These calculated values have been blurred a little, so none is exact

| Compound | Space group | Case | Functional | Remark | Result |
|---|---|---|---|---|---|
| gallium(III) nitride | - | Ga vacancy neighboring Sc incorporated on the Ga sublattice | approximate HSE06 hybrid DFT | Sc_Ga–v_Ga can rearrange into a lower defect | pairing energy (positive = bound) for Fermi energy at mid-gap 0.12 eV |
| monoclinic hafnia | P21/c, monoclinic | interstitial H neighboring C incorporated on the O sublattice | approximate HSE06 hybrid DFT | - | pairing energy (positive = bound) for (C_O–H_i)′ from C_O′′ + H_i^{•} 2.06 eV |
| gallium(III) arsenide | - | Zn incorporated on the Ga sublattice neighboring Se incorporated on the As sublattice | approximate HSE06 hybrid DFT | - | pairing energy (positive = bound) for neutral defects 1.89 eV |
| baddeleyite (zirconium dioxide) | - | O vacancy neighboring Ti incorporated on the Zr sublattice | approximate HSE06 hybrid DFT | - | pairing energy (positive = bound) for (Ti_Zr–V_O)^{×} from Ti_Zr′ + V_O^{•} 0.86 eV |
| alpha-quartz silicon dioxide | P3221, trigonal | interstitial H neighboring Al incorporated on the Si sublattice | approximate HSE06 hybrid DFT | - | pairing energy (positive = bound) for neutral defects 5.97 eV |
| zirconium orthosilicate | I41/amd, tetragonal | interstitial H neighboring interstitial H | approximate HSE06 hybrid DFT | - | pairing energy (positive = bound) for neutral defects 3.44 eV |
| 3C-silicon carbide | F-43m, cubic | B incorporated on the Si sublattice neighboring B incorporated on the Si sublattice | approximate HSE06 hybrid DFT | - | pairing energy (positive = bound) for (B_Si–B_Si)^{×} from B_Si^{×} + B_Si^{×} 1.04 eV |
| β-gallium(III) oxide | - | O vacancy neighboring Ca incorporated on the Ga sublattice | approximate HSE06 hybrid DFT | - | pairing energy (positive = bound) for (Ca_Ga–V_O)^{•} from Ca_Ga′ + V_O^{••} 0.93 eV |
| antiferrodistortive STO | - | Nb incorporated on the Ti sublattice neighboring Na incorporated on the Sr sublattice | approximate HSE06 hybrid DFT | sensitive to the host's soft mode; the perfect host can distort, which the reference lacks | pairing energy (positive = bound) for Fermi energy at mid-gap -0.07 eV |
| diamond cubic Si | Fd-3m | Sb on Si's site next to interstitial C | approximate HSE06 hybrid DFT | - | pairing energy (positive = bound) for neutral defects 0.73 eV |
| aluminum nitride | - | Zr incorporated on the Al sublattice neighboring Ti incorporated on the Al sublattice | approximate HSE06 hybrid DFT | - | pairing energy (positive = bound) for (Ti_Al–Zr_Al)′′ from Ti_Al′ + Zr_Al′ 0.77 eV |